| Formula | Symmetry | Method | Cohesive energy [eV/atom] |
|---|---|---|---|
| Zn2CuAsAu2 | Cm, No. 8 | ML-r2SCAN+rVV10 | 3.06 |
| Cu2HgTe2WSO | P-3c1 | ML-r²SCAN | 3.78 |
| Mo2Au5Ru | Immm, No. 71 | ML-r²SCAN | 4.19 |
| La8InAs2 | Immm, No. 71 | ML-r²SCAN | 4.30 |
| Sc3Pt2B4 | C2/m, No. 12 | ML-r²SCAN | 6.27 |
| Ni2ZnAs2 | P3m1, No. 156 | ML-r2SCAN+rVV10 | 3.74 |
| RbB2F7 | C2 | ML-r²SCAN | 5.09 |
| TaBaGa2 | I4/mmm, No. 139 | ML-r²SCAN | 4.04 |
| Y2HfP3 | Cmce, No. 64 | ML-r²SCAN | 5.81 |
| CaMnCl4 | P2/c, No. 13 | ML-r²SCAN | 3.91 |
| Mg6InAs | Pm-3, No. 200 | ML-r²SCAN | 2.11 |
| Sn(TiO3)2 | R-3, No. 148 | ML-r2SCAN+rVV10 | 6.25 |
| Ag4Hf3Te8 | R-3m | ML-r²SCAN | 3.80 |
| Y6Sb2AsSe3 | I4/mmm, No. 139 | ML-r²SCAN | 5.16 |
| Lu3Ni2Cd3 | Cmcm, No. 63 | ML-r²SCAN | 3.51 |
| Cr3SnS8 | C2, No. 5 | ML-r²SCAN | 3.80 |
| Ca3PdAg3Si2 | P-62m | ML-r²SCAN | 3.55 |
| Ca3In3Zn | C2/m, No. 12 | ML-r²SCAN | 2.62 |
| KLi2YAs2 | P-3m1, No. 164 | ML-r²SCAN | 3.40 |
| Y2Ni3Pt3Rh3 | I4/mmm, No. 139 | ML-r²SCAN | 5.60 |
| Ba2Rh3Sn | R-3m, No. 166 | ML-r²SCAN | 4.39 |
| C10H13BrO4S | P-1, No. 2 | ML-r2SCAN+rVV10 | 4.56 |
| Ba5Sr2Mg3Cu3F26 | P3, No. 143 | ML-r²SCAN | 4.94 |
| Hf3SnS8 | R-3m | ML-r2SCAN+rVV10 | 5.44 |
| Ga8H8N4O2 | P-1, No. 2 | ML-r2SCAN+rVV10 | 3.63 |
| GaTiO3 | R-3 | ML-r²SCAN | 5.87 |
| ordered In0.25Al0.75Se | P63mc, No. 186 | ML-r2SCAN+rVV10 | 3.85 |
| Ra3Y2Ir2O11 | Pnna, No. 52 | ML-r²SCAN | 5.69 |
| BiOs2La2O8 | R-3m, No. 166 | ML-r2SCAN+rVV10 | 6.09 |
| Sr7Mo4O19 | C2/m, No. 12 | ML-r2SCAN+rVV10 | 5.90 |
| Hf6Th9Ni2Pt | Immm | ML-r²SCAN | 6.10 |
| La3Ni3Ge7 | Amm2, No. 38 | ML-r²SCAN | 4.78 |